Estimates, from a fitted model

Table. ML-estimated static dielectric constant.
Mg0.89Sr0.11TiGeO5 | 23
AlInO3 | 11
CsNdTa2O7 | 46
Na12Cd3As4P2 | 11
Mg(OH)Cl | 6.7
AgTa0.3Nb0.7O3 (#57) | 300
Ba1.5Sr0.5ScNbEu0.036O6.054 | 51
GeH2Mn2O6 | 10
SmCl3O9 | 6.8
Pb0.92Cd0.08Te | 350
Sn3TiO8 | 20
Rb5Sm6F23 | 7.5
Sr5Nb2Sb2O15 | 25
Y2CoO4 | 15
XeO2 | 6.7
CuAl0.4Cr0.6O2 | 9